Estimates, from a fitted model

Columns: ML-estimated Young's modulus [gigapascals]; ML-estimated Debye temperature Θ_D [K]; ML-estimated formation enthalpy per atom [eV/atom]; ML-estimated isotropic shear modulus [gigapascals]
Cs6 Fe1 Ge1 Si36: 107 399 -0.09 42.6
RbClSe3: 17.1 141 -0.71 6.7
Cl1 H8 N3 O12: 19.8 283 -0.48 7.7
C3 Fe3 Ga2: 210 507 0.05 84
C1 Pd1 Ti1: 247 470 -0.66 94
Ag1 Ge1 Pr1: 116 286 -0.68 45.7
V₁.₂₃Ti₆.₇₇O₀.₀₂ (Im-3m): 95 317 0.01 36.3
Os₀.₀₂Fe₀.₉₈: 208 453 0.03 81